These notes report only estimates from a machine-learned model of what the named methods would give, not calculations or measurements. Some random noise has been added.

[ML-estimated HSE] The E_bind (neutral pair from neutral constituents, energy cost of separating the pair) for Li on Si's site next to interstitial Ag in diamond cubic Si (Fd-3m) is about 3.8 eV.
The ML-estimated HSE number for the trapping energy (energy released when the neutral cluster binds one more neutral interstitial) of a single B interstitial added to a vacancy with three Bi on neighbouring lattice sites in diamond cubic Si is 3.6 eV.
Here the association energy (neutral pair from neutral constituents, energy cost of separating the pair) for a complex of an In substitutional on Mo and a S vacancy defect in molybdenite (molybdenum(IV) sulfide) (P6$_3$/mmc) is given by ML-estimated HSE as 1.9 eV.
We consider Ni on Si's site next to Ni on Si's site in diamond cubic Si (Fd-3m), for which the ML-estimated HSE binding energy (positive if they attract) (between neutral defects) is 0.1 eV.
The value we adopt for the ML-estimated HSE binding energy (positive if they attract) (between neutral defects) of the Pd_i–v_Zr pair in baddeleyite (ZrO2) is 7.8 eV.
The relaxed work of adhesion for the Au(001)/IrO2(100) interface after the addition of 4.7 atoms/nm² of Zr (remark: this method has passed no lab check, and failed one on pairs that react), according to ML-estimated r2SCAN+rVV10, is 1.0 J/m2.
In ML-estimated r²SCAN, the separation energy per unit area (after relaxation, impurity kept on the side that minimizes the energy) associated with an interface holding Ti impurities at 9.8e14 cm⁻² between Pd(001) and TiN(001) (remark: not checked against measurements) is about 2.67 J/m2.
Our ML-estimated HSE estimate of the complex binding energy for neutral pair from neutral constituents (isolated defects minus complex) for the Nb–Zr complex (Nb(i)–Zr(Si)) in zincblende SiGe (F-43m, ordered alloy phase) is about 1.2 eV.
The ML-estimated r2SCAN+rVV10 prediction for the relaxed work of adhesion of the Nb(110)/NbO(110) stack with 10.0 Si atoms per square nanometre between the layers (remark: this method has passed no lab check, and failed one on pairs that react) is 3.7 J/m2.
Result for the complex formed by a substitutional Hf impurity and a Pd interstitial defect in diamond cubic silicon, ML-estimated HSE level, pair binding energy (neutral defects, positive = bound): about 0.8 eV.
For Ag(111) on Ti5Si3(10-10) with 7.3 atoms/nm² of S between them (remark: this method has passed no lab check, and failed one on pairs that react), we find the ML-estimated r2SCAN+rVV10 relaxed work of separation to be about 0.86 J/m2.
Note that the ML-estimated HSE E<sub>bind</sub> (neutral pair from neutral constituents, energy cost of separating the pair) for a complex of the Na interstitial and the Sc interstitial in aluminum nitride is 1.4 eV.
The value we adopt for the ML-estimated HSE total cluster binding energy of a vacancy whose nearest neighbours include two S and two P in diamond-cubic Ge (Fd-3m) (remark: all defects neutral) is 7.4 eV.
With ML-estimated HSE, the association energy for neutral defects (positive if bound) for the Ba_W-Na_i complex in 2H-WS2 is 1.5 eV.
With exchange and correlation described by ML-estimated HSE, the association energy (energy cost of separating the pair) for neutral defects for a pair made of substitutional copper on the cerium site and substitutional silicon on the oxygen site in fluorite ceria is about 4.1 eV.
At the ML-estimated r2SCAN+rVV10 level, the relaxed work of separation (impurity left on the energetically preferred surface) for a film of Ag(111) on Sr2TiO4(001) with Si at 10.0 atoms per nm² at the interface (remark: this method failed a lab check: a work of adhesion's change between two substrates) is 1.1 J/m2.
The table lists the ML-estimated r²SCAN segregation energy (negative when the best interface site is more stable than a site inside the semiconductor) for Sn at a site normally held by Si located at the Si(110)/Sc3RuC4 boundary (remark: an idealized interface) as about -0.7 eV.
